Estimates, from a fitted model

Columns: ML-estimated band gap [eV]; ML-estimated atomic volume [Å³]; ML-estimated enthalpy of formation ΔH_f [eV/atom]; ML-estimated Young's modulus [gigapascals]; ML-estimated thermal conductivity [W/(m K)]
Si0.046Ge0.9072Al0.0378Sn0.009 is 0.68 22.6 -0.01 100 6.6
VReSO8 is 2.02 13.55 -1.8 57 2.9
Ba2Sb2Te3O2 is 1.17 29.2 -1.5 47 0.9
Ga3Te2.6Se0.4 is 1.55 29.1 -0.56 42 4.2
SrCdSe4Ge is 2.45 27.6 -1.0 45 0.80
strontium selenide SrSe2 is 1.76 28.1 -1.5 59 1.7
Rb2BaAs2O7 is 4.91 17.59 -2.2 51 1.4
lithium sodium phosphide Li2.3Na0.7P [#194] is 2.09 16.70 -0.72 68 3.3
SnCd0.56Zn0.44Cu2S4 is 1.39 20.7 -0.55 71 2.8
RbNb3(HfO6)2 is 3.83 14.97 -3.1 120 1.8
Li2Os2As3O23 is 2.60 16.26 -0.8 29 2.7
Sn3As2S8 is 1.89 23.9 -0.41 35 1.3
Ca3GeO0.9F0.1 [#74] is 0.84 21.1 -1.7 100 1.4
lead magnesium niobium oxide PbMg0.5Nb0.5O3 is 3.12 12.95 -2.2 150 1.6
Ti0.8Sn3.2GeP6O24 is 3.87 13.45 -2.3 110 3.9
hafnium oxide Hf3O4 is 0.70 12.15 -3.2 250 7.5
Zr2Al2O7 is 5.39 10.59 -3.6 300 3.5
Ba3Y6Ni5Se15S2 is 0.88 23.5 -1.6 75 0.9
RbB3As2S10 is 2.72 22.6 -0.51 26 1.5
lanthanum cobalt tungsten oxide La2CoWO6 [#14] is 0.66 12.63 -2.9 150 2.5
sodium tin beryllium sulfide Na2Sn2Be3S8 is 2.80 21.2 -1.0 44 1.9
zinc niobium phosphide Zn2NbP3 [#186] is 1.09 19.78 -0.47 100 6.0
ScAs(PbO3)2 is 3.20 14.14 -2.0 110 1.7
Rb2Zn3S4 is 3.82 24.0 -1.2 49 1.4
Nb6PSb3O25 is 3.57 13.44 -2.4 160 2.5
KDySe2 is 3.09 28.7 -2.0 62 2.7
NaGe3GaS8 is 3.12 23.3 -0.70 39 1.2
sodium iron cobalt oxide Na0.12Fe0.05Co0.95O2 is 0.89 11.15 -1.2 100 5.7
Hf0.99Mn0.01S2 is 2.02 22.3 -1.8 66 7.3
LaP2BiO8 is 4.81 13.20 -2.7 110 1.8
cadmium indium iron sulfide Cd2In10Fe3S20 is 1.51 22.3 -0.70 64 1.5
Ag3Sb0.71As0.29S3 is 1.94 21.7 -0.19 19 0.26